Surrogate-model predictions

Formula & Theory & Remark & Young's modulus [GPa] \\
\hline
P-Sc-Zr glass (16 at.% Sc and 15 at.% Zr, balance P) & ML-r2SCAN & a learned potential made the glass; the modulus is about 15% above a fully relaxed glass's & 90 \\
Ti-Te-Se glass (29 at.% Te and 28 at.% Se, balance Ti) & ML-r2SCAN+rVV10 & a learned potential made the glass & 48.0 \\
Zn-Te-As glass (41 at.% Te and 17 at.% As, balance Zn) & ML-r2SCAN+rVV10 & a learned potential made the glass & 36.6 \\
Fe-Ni-Si-Y glass (21 at.% Ni, 11 at.% Si and 6 at.% Y, balance Fe) & ML-r2SCAN & a learned potential made the glass; the modulus is about 15% above a fully relaxed glass's & 128 \\
C-W-Nb glass (5 at.% W and 2 at.% Nb, balance C, 3.162 g/cc) & ML-r2SCAN+rVV10 & a learned potential made the glass & 666 \\
Se-Te-Ge-Si glass (32 at.% Te, 19 at.% Ge and 9 at.% Si, balance Se) & ML-r2SCAN+rVV10 & a learned potential made the glass & 16.4 \\
amorphous As18Sb21Ge11Se50 & ML-r2SCAN+rVV10 & a learned potential made the glass & 19.6 \\
aluminum boron tungsten oxide glass (Al0.69B0.26W0.05O1.575) & ML-r2SCAN+rVV10 & a learned potential made the glass & 117 \\
Si28.2Al7.7Y6.8O15.5N41.8 glass & ML-r2SCAN+rVV10 & a learned potential made the glass & 185 \\
zirconium phosphorus oxide glass (Zr0.73P0.27O2.135) & ML-r2SCAN+rVV10 & a learned potential made the glass & 102 \\
amorphous La49Mo42Ba9 oxide & ML-r2SCAN+rVV10 & a learned potential made the glass & 56 \\
As-Te-Sb-Ge glass (32 at.% Te, 17 at.% Sb and 17 at.% Ge, balance As) & ML-r2SCAN+rVV10 & a learned potential made the glass & 26.8 \\
Sb-S-Se glass (39 at.% S and 12 at.% Se, balance Sb) & ML-r2SCAN+rVV10 & a learned potential made the glass & 21.2 \\
hafnium titanium niobium oxide glass (Hf0.74Ti0.14Nb0.12O2.06) & ML-r2SCAN+rVV10 & a learned potential made the glass & 139 \\
Co-Zr-B-Fe glass (20 at.% Zr, 6 at.% B and 3 at.% Fe, balance Co) & ML-r2SCAN & a learned potential made the glass; the modulus is about 15% above a fully relaxed glass's & 134 \\
amorphous Zn35Ag35Sn30 oxide & ML-r2SCAN+rVV10 & a learned potential made the glass & 88 \\
amorphous Fe oxynitride with 48% N & ML-r2SCAN+rVV10 & a learned potential made the glass & 117 \\
aluminum magnesium silicon phosphorus oxide glass (Al0.48Mg0.25Si0.16P0.11O1.565) & ML-r2SCAN+rVV10 & a learned potential made the glass & 110 \\
lead zirconium oxide glass (Pb0.54Zr0.46O1.46) & ML-r2SCAN+rVV10 & a learned potential made the glass & 52.7 \\
Se-Ge glass (16 at.% Ge, balance Se) & ML-r2SCAN+rVV10 & a learned potential made the glass & 12.3 \\
Nb-B-Fe-Al glass (27 at.% B, 21 at.% Fe and 15 at.% Al, balance Nb) & ML-r2SCAN & a learned potential made the glass; the modulus is about 15% above a fully relaxed glass's & 185 \\
tin silicon tungsten oxide glass (Sn0.75Si0.14W0.11O2.11) & ML-r2SCAN+rVV10 & a learned potential made the glass & 102 \\
Sn-Ga-W-O glass (cation ratio Sn:Ga:W = 81:11:8) & ML-r2SCAN+rVV10 & a learned potential made the glass & 120 \\
Ga-Ti-Co glass (42 at.% Ti and 14 at.% Co, balance Ga) & ML-r2SCAN & a learned potential made the glass; the modulus is about 15% above a fully relaxed glass's & 119 \\